At the ML-r2SCAN level, a-Se₀.₄₇S₀.₃₃As₀.₂ (remark: a learned potential made the glass) shows a DC dielectric constant of 8.0.